Estimated by a model fitted to DFT

Compound	Theory	Remark	Work per unit area to separate the interface into two free surfaces [J/m2]
Cu(110)/TbAs(100) interface	ML-predicted r2SCAN+rVV10	-	1.9
Pd2Ge(10-10)/TiN(100) interface	ML-predicted r2SCAN+rVV10	-	1.9
Ga2Te5(101)/La2Zr2O7(110) interface	ML-predicted r2SCAN+rVV10	-	0.5
VRh3(100)/FeSe2(101) interface	ML-predicted r2SCAN+rVV10	this method failed a lab check: work of separation	2.8
SrCO3(001)/Ca2GeO4(010) interface	ML-predicted r2SCAN+rVV10	-	1.3
Sr2NI(10-14)/CuInTe2(110) interface	ML-predicted r2SCAN+rVV10	-	0.6
I4/mmm Pa(101) on I-42d CdGeAs2(100)	ML-predicted r2SCAN+rVV10	this method failed a lab check: work of separation	2.7
Mo2GaC(0001)/Cu(100) interface	ML-predicted r2SCAN+rVV10	-	4.4